crystal & symmetry & method & remark & result \\
\hline
C₁₀H₁₄O₃N₂ & P2₁ & ML-r²SCAN+rVV10 & - & predicted E_g 3.99 eV \\
Cr₃Ca on a ZrO₂ substrate & - & ML-r2SCAN meta-GGA & a learned potential made the glass & unrelaxed interfacial separation energy per unit area 3.13 J/m^2 \\